Values estimated by a neural network for known or invented materials (not calculations):

When the ZrGeNb bilayer is calculated with ML-r2SCAN+rVV10 (remark: this method failed a lab check), the ideal work of separation is 0.412 J m-2.